Machine-learning estimates, not calculations

{"compound": "trigonal calcium iodide (0001) on top of zinc-blende zinc telluride (111)A", "method": "surrogate r2SCAN+rVV10", "interface separation energy [J m-2]": 0.16}
{"compound": "Fm-3m YP(100) on Fm-3m Rh(111)", "method": "surrogate r2SCAN+rVV10", "interface separation energy [J m-2]": 2.91}
{"compound": "B2 VTc (110) on top of orthorhombic Ru2Si (010)", "method": "surrogate r2SCAN+rVV10", "interface separation energy [J m-2]": 5.83}
{"compound": "fcc copper (110) on top of cubic FeNi3 (100)", "method": "surrogate r2SCAN+rVV10", "interface separation energy [J m-2]": 4.02}
{"compound": "cubic magnesium selenide (100) on top of orthorhombic Sr2In2O5 (100)", "method": "surrogate r2SCAN+rVV10", "interface separation energy [J m-2]": 1.17}
{"compound": "defect chalcopyrite zinc aluminum telluride (100) on top of spinel zinc chromite (100)", "method": "surrogate r2SCAN+rVV10", "interface separation energy [J m-2]": 1.72}
{"compound": "cubic ScPt (111) on top of cubic ruthenium aluminide (111)", "method": "surrogate r2SCAN+rVV10", "interface separation energy [J m-2]": 4.34}
{"compound": "hexagonal LaCu2 (0001) on top of orthorhombic germanium monosulfide (100)", "method": "surrogate r2SCAN+rVV10", "remark": "this method failed a lab check: work of separation", "interface separation energy [J m-2]": 1.64}